Task: estimate the ML-r2SCAN result for In2WOs4TiB2 (P4/mbm).
Answer: E_f -0.17 eV per atom

Q: What does ML-r2SCAN give for a LaRu₂/3C-SiC(100) Schottky junction?
A: The specific interface energy γi is 0.91 J/m^2.

Task: estimate the ML-r²SCAN+rVV10 with HSE06 band edges result for P63/mmc Re(0001) on F-43m InP(110) (remark: this method failed a lab check).
Answer: electron barrier height 0.09 eV

Q: What does ML-r2SCAN give for amorphous 52.2La₂O₃·21.7Y₂O₃·26.1SiO₂ (remark: a learned potential made the glass)?
A: The formation energy E_f is -3.47 eV per atom.